# Learned estimates of DFT results for real and hypothetical materials (not simulated directly)

Within ML-r2SCAN, the (0001) surface of zirconium vanadium carbide (Zr5V7C8) [R3m] is found to have an E_surf of 2.2 J m-2.